Estimates from a network trained on simulations for known or invented materials (not first-principles results)

Q: What does ML-r2SCANh give for CsSr4YAs4 (space group P-4m2, #115)?
A: The static ε_r is 11.2.

Q: What does ML-r2SCAN and r2SCAN+rVV10 give for NaSbO3 (space group P-31c, #163)?
A: The static ε_r is 7.2.

Q: What does ML-r2SCAN and r2SCAN+rVV10 give for ZrWMoO8 (space group P3m1)?
A: The static ε_r is 11.0.

Q: What does ML-r2SCAN give for Co(OH)3 (space group P212121, #19)?
A: The static ε_r is 7.8.

Q: What does ML-r2SCAN give for Li3RhO3 (space group R-3)?
A: The static ε_r is 10.2.

Task: estimate the ML-r2SCAN result for Ca7Ce7CrN15 (space group P-1, #2).
Answer: static ε_r 44.3

Q: What does ML-r2SCANh give for Cs2As2P2O11 (space group C2/m, #12)?
A: The static ε_r is 6.7.

Q: What does ML-r2SCAN give for BiVO4 (space group I41/amd, #141)?
A: The static ε_r is 53.9.

Q: What does ML-PBEsol+U give for Al2Ru2O7 (space group C2, #5)?
A: The static ε_r is 18.7.

Task: estimate the ML-r2SCAN result for PbLa2TeO8 (space group P-1, #2).
Answer: static ε_r 16.4

Q: What does ML-r2SCAN give for TlRhF6 (space group R-3, #148)?
A: The static ε_r is 7.3.

Q: What does ML-r2SCAN give for In2CrO6 (space group Aea2)?
A: The static ε_r is 16.1.